Note: every value here is a machine-learned estimate of the named method's result; none was calculated or measured. Some random noise has been added.

Turning to Fe at an interstitial site at the boundary between Ge(110) and a film of HfSi (remark: an idealized interface), the ML-r2SCAN interface segregation energy (referenced to the dopant inside the semiconductor, negative if the best interface site attracts it) amounts to about -3.29 eV.
In the ML-HSE06 description of a vacant site bordered by one As and two B in substitutional positions in Ge, the full dissociation energy (cost of separating the cluster into a vacancy and individual dopants, all neutral) is 2.06 eV.
For a system consisting of Al at a site normally held by Zn and one Fe atom in an interstitial position on neighbouring sites in zinc-blende ZnSe, the ML-HSE06 neutral complex binding energy is 0.5 eV.
If ML-r2SCAN is used for the Mg-on-Si substitution at the Si(111) face beneath a layer of Rh (fcc) (remark: an idealized interface), the resulting segregation energy per atom (most stable interface position minus a position inside the semiconductor) is about -3.1 eV.
For a cluster of three P and one B substituted next to a vacancy in germanium, the ML-HSE06 overall cluster binding energy (all species neutral, positive when more stable than the fully separated parts) is about 4.3 eV.
For the first-neighbour pair formed by a single Al adatom and Te on the Se sublattice in monolayer WSe2 (remark: all defects neutral), the ML-HSE06 binding energy is 0.90 eV.
The neutral complex binding energy for a pair of adjacent defects in SiGe, ordered as zinc blende (the real alloy is random) comprising the Au_i defect and one Zr atom in an interstitial position, according to ML-HSE06, is 1.2 eV.
The predicted minimum segregation energy (interface minus semiconductor interior, at the most favourable site) for a single Pd interstitial at the boundary between Si(111) and a film of Ta2B (remark: an idealized interface), using ML-r2SCAN, is about -1.7 eV.
